# Neural-network predictions for real and hypothetical materials (not simulated directly)

When BeIn$_7$V$_7$O$_{32}$S [#1] is calculated with ML-r2SCANh, the formation energy is -2.22 eV atom⁻¹.

When a neutral vacancy on the La sublattice in intermetallic LaGa [#12] (lanthanum chemical potential at its upper limit) is calculated with ML-r2SCAN, the formation energy is 2.38 eV.

We ran ML-r2SCAN on the strontium magnesium osmium oxide Sr$_3$MgOs$_2$O$_9$ [#1] (remark: without LO-TO splitting) and found that its highest optical phonon frequency at Γ is 820 cm-1.

When TaRu on GaP(001) is calculated with ML-r2SCAN with HSE06 band edges (remark: this method failed a lab check), the Schottky barrier Φ$_n$ is 1.13 eV.